Calculated results with some random noise added

monoclinic hafnium(IV) oxide, Sr-on-Hf substitution paired with a W-on-Hf substitution (Sr$_{\mathrm{Hf}}$–W$_{\mathrm{Hf}}$) by approximate hybrid DFT (HSE06) → pair binding energy (Sr$_{\mathrm{Hf}}^{2-}$ + W$_{\mathrm{Hf}}^{0}$ ⇌ (Sr$_{\mathrm{Hf}}$-W$_{\mathrm{Hf}}$)$^{2-}$, isolated defects minus complex) 0.03 eV
4H-carborundum (#186), Ga-on-Si substitution paired with a F interstitial defect (Ga$_{\mathrm{Si}}$–F$_{\mathrm{i}}$) by approximate hybrid DFT (HSE06) → pair binding energy (Ga$_{\mathrm{Si}}^{-}$ + F$_{\mathrm{i}}^{-}$ ⇌ (Ga$_{\mathrm{Si}}$-F$_{\mathrm{i}}$)$^{2-}$, isolated defects minus complex) -0.46 eV